# ML estimates for known or invented materials (not first-principles results)

compound	symmetry	functional	valence-band hole effective mass [m_e]
SrAc₂PtO₅	P4/mbm	ML-r2SCAN	2.3